crystal  method  remark  density [g/cm³]
amorphous Si25Y14.8Ca2.5O23N34.6  ML-r2SCAN+rVV10  a learned potential made the glass  3.84
amorphous Hf19.5Al9.1Si6.3O65.2  ML-r2SCAN+rVV10  a learned potential made the glass  6.80
nickel-titanium-copper glass (64 at.% Ni, 26 at.% Ti and 10 at.% Cu)  ML-r²SCAN  a learned potential made the glass  7.80
amorphous Si27.5B14.8O19.1N38.7  ML-r2SCAN+rVV10  a learned potential made the glass  2.59